Within ML-DFT (r2SCAN), YCuS2 (space group P21/c) is found to have a hole mass of 0.79 m_e.